Properties predicted by machine learning for known or invented materials (not simulated directly)

A native O interstitial (O<sub>i</sub>) in As1 K2 O6 V1 [P-1] was studied in ML-HSE06 hybrid DFT (remark: further charges may be stable), where its donor level (+/0) above E<sub>v</sub> equals 1.4 eV.

A Ba atom occupying a K lattice site (Ba<sub>K</sub>) in K4 Sb2 Zn1 [R-3m] was studied in ML-r²SCAN+rVV10 with HSE06 band edges (remark: further charges may be stable), where its donor level (+/0) above E<sub>v</sub> equals 1.4 eV.